Estimates for ideal, clean interfaces

P21/m TaSe3(10-1) on F-43m ZnTe(110) | surrogate r2SCAN+rVV10 (remark: this method failed a lab check: work of separation) | work of separation: 0.18 J/m²
P6322 Ni3N(0001)/P63/mmc C(0001) | surrogate r2SCAN+rVV10 | work of separation: 0.45 J/m²
P6/mmm VB2(10-11)/Fm-3m Ni(110) | surrogate r2SCAN+rVV10 | work of separation: 4.02 J/m²
Im-3m Na(100)/P42/mnm CoGa3(100) | surrogate r2SCAN+rVV10 | work of separation: 1.35 J/m²
P4/mmm CoPt(100) on P3121 Te(10-10) | surrogate r2SCAN+rVV10 (remark: this method failed a lab check: work of separation) | work of separation: 2.17 J/m²
I4/mmm Ca4As2O(001)/R-3m CuRhO2(10-14) | surrogate r2SCAN+rVV10 | work of separation: 1.99 J/m²
Fm-3m Pt(110)/Pm-3m Ba3SnO(110) | surrogate r2SCAN+rVV10 | work of separation: 2.8 J/m²
P42/mnm RuO2(110)/Fd-3m MgRh2O4(100) | surrogate r2SCAN+rVV10 (remark: this method failed a lab check: work of separation) | work of separation: 3.23 J/m²